Compound, Symmetry, Case, Functional, ΔE for site exchange of a nearby atom pair [eV]
SnCuGa, P-62m, "Cu and Ga on each other's sites, charge: 0", ML-r2SCAN meta-GGA, 0.36
PdSi3, P-4m2, "(Pd_Si + Si_Pd) defect complex, charge: 0", ML-r2SCAN meta-GGA, 1.15
Mn3Ge, Cmcm, "(Ge_Mn + Mn_Ge) defect complex, charge: 0", ML-r2SCAN meta-GGA, 1.36
Sr2V2O7, Cmc2_1, "one vanadium and one strontium atom with their lattice sites swapped, charge: 0", ML-r2SCAN meta-GGA, 4.08
ZrBeP, Pnma, "(Be_Zr + Zr_Be) defect complex, charge: 0", ML-r2SCAN meta-GGA, 3.68
MgZn7Se8, F-43m, "Mg and Zn on each other's sites, charge: 0", ML-r2SCAN meta-GGA, -0.11
CuZn, P-6m2, "(Zn_Cu + Cu_Zn) defect complex, charge: 0", ML-r2SCAN meta-GGA, 0.29
Ho3GaTe2, Immm, "Te and Ga on each other's sites, charge: 0", ML-r²SCAN+rVV10, 0.94
ZnRhO3, C2/m, "(Rh_Zn + Zn_Rh) defect complex, charge: 0", ML-r2SCAN meta-GGA, 1.03
Ta2NiTe7, C2/m, "(Ni_Ta + Ta_Ni) defect complex, charge: 0", ML-r²SCAN+rVV10, 1.67
ZrReSi, P4/nmm, "(Si_Re + Re_Si) defect complex, charge: 0", ML-r2SCAN meta-GGA, 3.01
CaDyRh3Si4, I4/mcm, "Rh–Dy antisite pair, charge: 0", ML-r2SCAN meta-GGA, 4.17